Estimates, from a fitted model

TiGe2Mo3Se12, ML-estimated C_13: 11.2 GPa (RT)